Rh2ZrIn (P63/mmc) by ML-DFT (r2SCAN) => plasma frequency ω_p 3.85 eV
Fm-3m LiCl(100) on P4mm PbTiO3(100), fit 2 by ML-r2SCAN+rVV10 with HSE06 band edges => valence band offset ΔE_v (positive if lower in PbTiO3) -1.03 eV
Fm-3m Pb(111) on Pm-3m CsPbCl3(100) by ML-r2SCAN+rVV10 (remark: this method failed a lab check) => interface separation energy 0.34 J/m2
amorphous silicon aluminum hafnium oxynitride (Al/(Si+Al+Hf) = 0.31, Hf/(Si+Al+Hf) = 0.22, N/(N+O) = 0.35) by ML-DFT (r2SCAN) (remark: a learned potential made the glass) => ε(0) 10.0
Nb0.9Ti0.1O2.45 gate dielectric on Si3Ge by ML-r2SCAN with hybrid band edges (remark: a learned potential made the glass; this method failed a lab check) => electron injection barrier 0.31 eV
Ga15Fe5As9P3Se12 (R3) by ML-DFT (r2SCAN) => ε_∞ 11.0
hafnium copper silicide (HfCu2Si3) (P2/m, #10) by ML-DFT (r2SCAN) => estimated band gap 0.00 eV
(001)-oriented Ba2CoP2O8 surface (P21/c, #14), from the bulk band edges by ML-r2SCAN+U => valence band maximum below the vacuum level 5.52 eV